crystal & space group & case & theory & remark & result \\
\hline
Ti2CCl2 contact to 1L GeSe & - & - & ML-r²SCAN+rVV10 & - & unrelaxed interfacial cleavage energy 0.27 J/m² \\
orthorhombic indium tantalum telluride InTa2Te4 & Imm2 & - & ML-HSE & - & estimated electronic band gap 0.00 eV \\
amorphous Ge36Ti12Se52 & - & - & ML-r²SCAN & a learned potential made the glass & DC dielectric constant 19.3 \\
Mo2S3/ZnO(000-1) Schottky contact & - & - & ML-r²SCAN with HSE06 band edges & this method failed a lab check & electron injection barrier 1.21 eV \\
BiGaSn2O8 & Immm & - & ML-r²SCAN & without LO-TO splitting & top zone-centre optical mode 751 cm-1 \\
a-SiO2/promethium oxide/a-HfO2 heterostructure & - & - & ML-r²SCAN & a learned potential made the glass; this method failed a lab check; the HfO2 is largely crystalline & V_th shift -0.546 V \\
monoclinic ordered AuCSe1.5S0.5 & C2 & at 300 K & ML-r²SCAN & - & k_L (no isotope scattering) 1.45 W m⁻¹ K⁻¹ \\
monoclinic Pt-Au-Cd compound PtAu2Cd3 & C2/m & neutral point defect V_Pt, Pt-rich & ML-r²SCAN & - & formation enthalpy 0.75 eV \\
amorphous SiO2/HfO2 with an oxide layer of 75% Be and 25% U & - & - & ML-r²SCAN & a learned potential made the glass; this method failed a lab check; the HfO2 is largely crystalline & V_th shift 0.041 V \\
a-Ge–Si–Te (25 at.% Ge, 14 at.% Si and 61 at.% Te) & - & - & ML-r²SCAN+D3 & a learned potential made the glass & ΔE_f 0.05 eV per atom \\
TaVO5 & P21/c & W on Ta's site & ML-HSE & further charges may be stable & acceptor level (0/-) above E_v 3.54 eV \\
Zr3Ir/CdS(0001) Schottky contact & - & - & ML-r²SCAN & - & interfacial energy γ -1.34 J/m² \\
ScZn12/diamond(001) Schottky contact & - & - & ML-r²SCAN & - & interfacial energy γ 3.89 J/m² \\
AlInN2(100) [wurtzite (11-20)]/AlInAs2(112) [zincblende (110)] & - & - & ML-r²SCAN+rVV10 & this method failed a lab check & work per unit area to separate the interface into two free surfaces 1.40 J/m² \\
monoclinic W2NCl9 & P2_1/c & point defect S_i & an ML model of the study of a defect (r²SCAN+rVV10, against HSE06's band edges) & further charges may be stable & E_form (mid-gap Fermi level, growth conditions favoring the defect) 0.93 eV \\
GaAs(110)/PbTi3O7(100) & - & - & ML-r²SCAN+rVV10 & this method failed a lab check & work per unit area to separate the interface into two free surfaces 0.50 J/m² \\